Machine-learning estimates, not calculations

Pm-3m ThTe(110) on Cmcm ZrSi2(021) by ML-r2SCAN+rVV10 -> separation work 2.04 J/m²
film of IrO₂(101) on Nb₂Se(001) by ML-r2SCAN+rVV10 -> separation work 2.3 J/m²
F-43m HfPdSn(100) on F-43m CdTe(110) by ML-r2SCAN+rVV10 -> separation work 1.24 J/m²
film of MoP(0001) on CuS(0001) by ML-r2SCAN+rVV10 -> separation work 4.31 J/m²
film of YZn(100) on GaAs(100) by ML-r2SCAN+rVV10 (remark: this method failed a lab check: work of separation) -> separation work 3.12 J/m²
Al(001)/Li₂O(110) (antifluorite structure) by ML-r2SCAN+rVV10 (remark: this method failed a lab check: a work of adhesion's change between two substrates) -> ideal work of separation (W_sep) 1.46 J/m²
film of YCuO₂(112̄0) on SiSe₂(010) by ML-r2SCAN+rVV10 -> separation work 0.42 J/m²
film of Ti₂O₃(0001) on Pd₁₃Te₃(111) by ML-r2SCAN+rVV10 -> separation work 2.51 J/m²
film of Cu₃Au(100) on VB₂(101̄2) by ML-r2SCAN+rVV10 -> separation work 3.89 J/m²
La(111) on ZrSiO4(100) (zircon structure) by ML-r2SCAN+rVV10 (remark: this method failed a lab check: a work of adhesion's change between two substrates) -> ideal work of separation (W_sep) 1.56 J/m²
Ce(001)/SiO₂(111) (α-cristobalite structure) by ML-r2SCAN+rVV10 (remark: this method failed a lab check: a work of adhesion's change between two substrates) -> ideal work of separation (W_sep) 1.7 J/m²
film of Nb(110) on ZrRh₃(100) by ML-r2SCAN+rVV10 -> separation work 5.73 J/m²